Crystal & Method & Remark & φ$_{Bn}$ [eV] \\
\hline
film of C(0001) (P6$_3$/mmc) on LaVO$_4$(001) (P2$_1$/c) & ML-r²SCAN+rVV10 with HSE06 band edges & this method failed a lab check & 1.22 \\
film of MoSi$_2$(001) (I4/mmm) on Zn$_3$P$_2$(001) (P4$_2$/nmc) & ML-r²SCAN+rVV10 with HSE06 band edges & this method failed a lab check & 0.90 \\